crystal	space group	functional	result
trigonal Sr3MgHf2O9	P-3m1, trigonal	ML-r2SCAN	density 6.48 g/cm³
BaZn2V2O8	I41/acd	ML-r2SCAN	ionic permittivity 9.2